Estimates, from a fitted model

# ML-estimated shear modulus [GPa]; ML-estimated bulk modulus [GPa]; ML-estimated thermal conductivity λ [W m⁻¹ K⁻¹]; ML-estimated formation enthalpy [eV per atom]; ML-estimated thermal expansion coefficient [10⁻⁶ K⁻¹]
B₂InPd₂, 61, 160, 27, -0.28, 11.2
Cd₂Ge (#225), 25.5, 59, 18, 0.01, 18.5
Ta0.85Hf0.15C0.994, 219, 330, 36, -0.79, 7.1
ZnInPd₂As₂, 31.7, 100, 12, -0.42, 13.2
NeGd₃, 20.4, 34, 3.9, -0.46, 18.7
Ta₂BS, 128, 230, 32, -0.93, 7.4
Gd0.74Ce0.26Co3, 42.2, 120, 12, -0.21, 11.2
B₂I, 27.7, 38, 19, -0.13, 15.3
CdSc₂O₄, 61, 170, 7.2, -3.20, 7.0
Cs₂Yb₆Si₆Br₂O₂₇, 43.8, 90, 2.6, -2.98, 8.5
MoScSn, 58, 110, 7.2, -0.46, 9.8
Ti₅Rh, 55, 130, 12, -0.31, 10.0
chromic arsenate (CrAsO₄), 69, 90, 9, -1.83, 7.1
Nd2SrIn2O7, 67, 150, 2.2, -2.90, 10.1
LiNiHSO5, 36.6, 67, 3.2, -1.65, 15.3
CrCoAu, 69, 160, 19, 0.03, 13.1